According to ML-r2SCAN+rVV10, CdCaSe2 (Cm) has a mean electron mass of 0.23 m_e.
According to ML-r2SCAN+rVV10, P$_{12}$H$_{17}$SrO$_{3}$S (P$\bar{1}$) has a mean electron mass of 3 m_e.
At the ML-r2SCAN meta-GGA level, KH$_{3}$S$_{2}$O$_{8}$ (P2$_{1}$/c) shows a mean electron mass of 0.6 m_e.
According to ML-r2SCAN meta-GGA, NiRbPO$_{4}$ (C2/c) has a mean electron mass of 19 m_e.